Surrogate-model predictions for known or invented materials

AlInP2(001) [zincblende (100)] with a MoGe2(101) overlayer by ML-r²SCAN+rVV10 (remark: this method failed a lab check) -> work of separation 1.63 J m⁻²